Properties predicted by machine learning (not simulated directly)

We ran ML-r2SCAN+rVV10 on InSiSe3 (2L) (remark: this method failed a lab check) and found that its work of separation is 0.25 J m-2.